orthorhombic MgAl4Ag4Pd [Cmm2, orthorhombic]; ML-r2SCAN; bulk modulus: 104 GPa
orthorhombic Ba3MnN4 [Pbca, orthorhombic]; ML-r2SCAN; formation energy: -0.82 eV/atom
Ni(111) in contact with FeB-structured TiB(210); ML-r2SCAN+rVV10 (remark: this method failed a lab check); work of separation: 4.61 J/m²
β-In0.5Al1.5O3/β-Ga0.75Al1.25O3 interface, coherently strained to (010)-oriented β-Al0.5Ga1.5O3; an ML model of a dielectric-dependent hybrid + spin-orbit coupling (remark: this method failed a lab check); hole barrier from the first layer into the second: -0.16 eV
P63mc ZnO(0001)A on P63/mmc InSe(0001); ML-r2SCAN+rVV10 with HSE06 band edges; valence offset (film less substrate): -1.53 eV
amorphous Hf0.5Si0.5O1.45As0.36 gate dielectric on 4H-SiC; ML-r2SCAN with hybrid band edges (remark: a learned potential made the glass; this method failed a lab check); electron barrier: 1.21 eV
cubic AgSn2(111) [Fm-3m, cubic]; ML-r2SCAN; work function: 4.23 eV
monoclinic CsP2IO8 [C2/m, monoclinic]; ML-r2SCANh (remark: without LO-TO splitting); highest zone-center phonon: 1264 cm-1